Compound & Symmetry & Method & Result \\
\hline
YZn$_{2}$SnSi & No. 107 & ML-r2SCAN & average volume per atom 20 Å^3/atom \\
XeF$_{4}$ (10$\bar{2}$)/SiC (110) (F$\bar{4}$3m) interface & - & ML-r2SCAN+rVV10 with HSE06 band edges & conduction-band offset (XeF$_{4}$ minus SiC) 1.2 eV \\
AgSbF$_{6}$ & No. 225 & ML-r2SCAN & r²SCAN bandgap excluding SOC 2.1 eV \\
C$_{10}$H$_{18}$O$_{2}$ & No. 4 & ML-r2SCAN+rVV10 and r2SCAN & piezoelectric coefficient d$_{33}$ maximized over crystal orientation 4 pC/N \\